Output of a DFT surrogate for possibly hypothetical materials (not first-principles results).

[ML-r2SCAN meta-GGA] CaMgMn6 (P-4c2, No. 116): Poisson ratio = 0.210
[ML-r2SCAN meta-GGA] HfZrCo (P4/nmm): states at the Fermi level = 0.78 per eV per atom
[ML-HSE06 hybrid DFT] AcO6SbSr2 (P2_1/c, No. 14): electronic polarisability = 17.2 Å³ per formula unit
[ML-r2SCAN + SOC] BrCsFTl (R3m, No. 160): conduction spin splitting coefficient α = 0.3067 eV Å